Machine-learning estimates, not calculations

ML-estimated r2SCAN+rVV10 gives a CsCl-type VTc(111)/α-SrTa2O6(101) stack (remark: this method failed a lab check: work of separation) a work of separation of 1.45 J m-2.

ML-estimated r2SCAN+rVV10 predicts that K(110) on YAlO3(010) (orthorhombic perovskite structure) (remark: this method failed a lab check: a work of adhesion's change between two substrates) has a work of separation of 1.48 J m-2.

ML-estimated r2SCAN+rVV10 predicts that a cubic LiBr(100)/hexagonal LaSeF(10-10) stack has a work of separation of 0.38 J m-2.

ML-estimated r2SCAN+rVV10 predicts that a cubic PbTe(110)/cubic ScPdSb(110) stack has a work of separation of 1.65 J m-2.